Values estimated by a neural network for possibly hypothetical materials:

ML-r2SCAN meta-GGA run on ZrIr2Pd (space group P4/mmm) finished: P(EF) = -1 %